Values estimated by a neural network for known or invented materials.

When B1 Cu1 Mg1 Te3 in Cm is calculated with ML-r2SCAN+rVV10 and r2SCAN, the C12 is 30 GPa.

When Cd1 Ni2 O6 W1 in R3 is calculated with ML-r2SCAN+U and HSE06, the C12 is 133 GPa.

When Ga1 Ge2 in P6_222 is calculated with ML-DFT-r2SCAN, the C12 is 41 GPa.

When La3Mg2Al in P-3m1 is calculated with ML-DFT-r2SCAN, the C12 is 24 GPa.

We ran ML-DFT-r2SCAN on YMg5Au6 in P2/m and found that its C12 is 73 GPa.

When ZrNiRhP2 in P4/nmm is calculated with ML-DFT-r2SCAN, the C12 is 143 GPa.

When Si7 Sr1 Tm2 V6 in P4/nmm is calculated with ML-DFT-r2SCAN, the C12 is 71 GPa.

We ran ML-DFT-r2SCAN on Mo1 Rh1 Ti1 Zr1 in Pmm2 and found that its C12 is 129 GPa.